Approximate values from a learned model for materials that may not exist

ML-r2SCAN+rVV10 and r2SCAN run on InCd2AgSe4 (I-42m) finished: largest clamped film e31f = 0.286 C/m²